Output of a DFT surrogate (not calculations).

compound, space group, functional, imaginary part of the interband dielectric function at 3 eV
La8Sc3Be4GeN4, "R3m, rhombohedral", ML-DFT (r2SCAN), 8.7
MgAu2GeTe4, "I-42m, tetragonal", ML-DFT (r2SCAN), 8.1
Hf6Co8Be15, "R3m, rhombohedral", ML-DFT (r2SCAN), 14.2
ScTiV4ZnAl, "P4/mmm, tetragonal", ML-DFT (r2SCAN), 18.1
Zn2AgSn, P4/mmm, ML-DFT (r2SCAN), 8.0
ordered Al0.5In0.5Bi2Se4, "C2/c, monoclinic", ML-r2SCAN+rVV10, 20.2
LaPdIn, "P4/nmm, tetragonal", ML-DFT (r2SCAN), 9.4
Ca2Ru2Hf, "Immm, orthorhombic", ML-DFT (r2SCAN), 13.3
SrGa2Sb2, "R-3m, rhombohedral", ML-r2SCAN+rVV10, 21.2
TiNbCrRu, "P42/nnm, tetragonal", ML-DFT (r2SCAN), 26.9
Sr3O2F, "P21/m, monoclinic", ML-DFT (r2SCAN), 0.352
Au6Zn2Ir, "C2/m, monoclinic", ML-DFT (r2SCAN), 10.3